Machine-learning estimates, not calculations

alpha-quartz SiO2, single Nb atom replacing Si directly beside the Br_O substitutional defect by ML-estimated HSE06 (remark: shallow levels aren't counted) => +1/0 thermodynamic level (from VBM) 4.42 eV
alpha-Al2O3 (R-3c), Sn_Al-H_i pair by estimated HSE06 => binding energy of the -2 complex 0.3 eV
monoclinic Ga2O3, Fe_i-H_i pair by ML-predicted HSE06 => energy lowering upon pairing, Fe_i(0) + H_i(+1) → Fe_i–H_i(+1) 0.31 eV
4H-SiC, Ag_Si-C_i complex by estimated HSE06 => charge-conserving binding energy for Ag_Si(0) + C_i(+2) → Ag_Si–C_i(+2) 1.76 eV
HfZrO4 (Pc), V_Zr-O_i pair, an ordered alloy by ML-HSE06 (remark: shallow levels aren't counted) => depth of the 0/-2 level below the CBM 3.78 eV
wurtzite AlN, complex of a vacancy left by a missing N atom and the Ag_Al substitutional defect at nearest-neighbour separation by surrogate HSE06 => binding energy associated with Ag_Al(-1) + v_N(+1) → Ag_Al–v_N(0) 2.81 eV
zinc-blende GaAs, nearest-neighbor pair of Hf on the Ga site and a Ca atom occupying a Ga site by surrogate HSE06 => binding energy for all-neutral constituents 1.66 eV
zinc-blende ZnS (F-43m), Be_Zn substitutional defect as a nearest neighbour of one C atom in an interstitial position by ML-estimated HSE06 (remark: shallow levels aren't counted) => 0/-1 level, VBM-referenced 2.57 eV
diamond (C), Ru on C's site next to interstitial Li by estimated HSE06 (remark: shallow levels aren't counted) => +3/+2 ionization level above the VBM 0.79 eV
ceria (CeO2) (Fm-3m), one Nb atom in place of a host Ce atom with the V_Ce defect as its nearest neighbour by ML-estimated HSE06 (remark: shallow levels aren't counted) => +1/0 level below the conduction band minimum 2.31 eV
bixbyite Y2O3, single H interstitial next to Sb on the Y sublattice by ML-predicted HSE06 => charge-neutral pair binding energy 2.02 eV
wurtzite ZnO, Sn_Zn substitutional defect and interstitial Li side by side by surrogate HSE06 => defect-pair binding energy for Sn_Zn(+2) + Li_i(+1) → Sn_Zn–Li_i(+3) -0.95 eV